Predictions of a model fitted to DFT for materials that may not exist (not first-principles results):

crystalline Nb$_3$ZrC$_4$/a-Al$_2$O$_3$ interface, with 7 O/nm² at the interface by ML-r²SCAN (remark: a learned potential made the glass; this method failed a lab check) → effective work function 4.4 eV
SrPS$_4$ (P-1) by ML-r2SCAN+rVV10 → bulk modulus 22 GPa
MnAl$_2$Pd$_3$Pt$_6$ (P4/mmm) by ML-r²SCAN → plasma frequency 4.8 eV
Pt5Cd2AlSi7 (C2/c) by ML-r²SCAN → estimated band gap 0.0 eV
F-43m AlAs(111)A on P63/mmc InGaO3(0001) by ML-r2SCAN+rVV10 with HSE06 band edges → valence offset (film less substrate) 2.9 eV
Al$_2$GeO$_5$ (P-1), Hg in an interstitial position by an ML model of the study of a defect (r2SCAN, against HSE06's band edges, with one trapped carrier's self-interaction removed) (remark: further charges may be stable) → defect's formation energy in mid-gap, under the growth that favours it 6.2 eV
non-crystalline 42.7Ta$_2$O$_5$-39.1Bi$_2$O$_3$-18.2TiO$_2$ (mol%) by ML-r2SCAN with HSE06's shift (remark: a learned potential made the glass; this method failed a lab check) → estimated Tauc gap 4.0 eV
NaCl-type ThP (100) covered by tetragonal LaCuOSe (101) by ML-r2SCAN+rVV10 (remark: this method failed a lab check) → work of separation 1.2 J/m²
rhombohedral Ni$_3$Se$_2$ (11-20) covered by face-centered cubic Pd (100) by ML-r2SCAN+rVV10 (remark: this method failed a lab check) → work of separation 2.8 J/m²
AgCrTiS$_4$ (Cm) by ML-HSEsol → electronic permittivity 11
La$_2$O$_3$ (0001) (A-type sesquioxide structure)/Tl (0001) interface by ML-r2SCAN+rVV10 with HSE06 band edges → electron barrier 2.0 eV
Ca$_2$Zn$_9$Co$_3$Br$_{18}$F$_6$ (P-1) by ML-r²SCAN → formation energy -1.5 eV/atom